A fitted model's guesses for possibly hypothetical materials (not calculations):

| formula | space group | case | functional | energy of formation [eV] |
|---|---|---|---|---|
| Co2GaHf | P63/mmc | neutral Ga-site vacancy (V_Ga), gallium-rich environment | ML-r2SCAN+rVV10 | 2.82 |